Task: estimate the ML-r2SCAN+rVV10 result for tetragonal TaRu (101) covered by orthorhombic Ru5Si3 (110) (remark: this method failed a lab check).
Answer: work of interfacial separation 5.05 J/m^2

Q: What does ML-r2SCAN meta-GGA give for strontium in copper at 650 K?
A: The Gibbs free energy of grain boundary segregation is -1.96 eV.

Task: estimate the ML-r2SCAN+rVV10 result for the interface between Mo (110) and Mo2N (101) (remark: this method failed a lab check).
Answer: work of separation (WoS) 4.63 J/m^2

Task: estimate the ML-r2SCAN+rVV10 result for Lu2SeTa (P4/mmm).
Answer: K_0 91 GPa

Task: estimate the ML-r2SCAN with HSE06's shift result for amorphous AlZrLiOx (Al:Zr:Li = 79:13:8) (remark: a learned potential made the glass; this method failed a lab check).
Answer: predicted E_Tauc 5.69 eV

Q: What does ML-r2SCAN+rVV10 give for Na3SiTe3 (C2/m)?
A: The formation energy from the elements is -0.82 eV/atom.

Q: What does ML-r2SCAN+rVV10 with HSE06 band edges give for interstitial Au in TiSnO3 (P21/m) (remark: further charges may be stable)?
A: The acceptor ionization energy (0/1-) is 2.16 eV.

Q: What does ML-r2SCAN meta-GGA give for amorphous Nb59Ge23W18 oxide (remark: a learned potential made the glass)?
A: The ε_s is 14.0.

Q: What does ML-r2SCAN meta-GGA give for LaB3O6 (lanthanum metaborate) (P63)?
A: The static relative permittivity is 9.6.

Q: What does ML-r2SCAN+rVV10 with HSE06 band edges give for the interface between Pb (001) and WO3 (−101)?
A: The electron injection barrier is 0.08 eV.

Task: estimate the ML-r2SCAN meta-GGA result for a neutral O vacancy defect (Vac_O) in ordered Hf0.4Ti0.6CuO3 (I4/mcm) (at the O-rich extreme).
Answer: defect formation energy 2.70 eV

Q: What does ML-r2SCAN+rVV10 with HSE06 band edges give for the rhombohedral YOF (0001)/trigonal Te (10-10) interface?
A: The valence band offset ΔE_v (positive if lower in Te) is -2.72 eV.

Task: estimate the ML-r2SCAN+U result for CF7Ti (P-1) (T/K = 300).
Answer: lattice thermal conductivity without isotope scattering 1.06 W/m·K

Task: estimate the ML-HSE06+D3 result for Be7S16Y (R3m).
Answer: predicted band gap 0.10 eV

Q: What does ML-r2SCAN with HSE06 band edges give for a ZrZn contact to AlGaAs2 (001) (remark: this method failed a lab check)?
A: The electron injection barrier is 0.76 eV.

Q: What does ML-GGA-PBEsol give for a MnNdSi2(010) slab (Cmcm)?
A: The electron work function is 4.70 eV.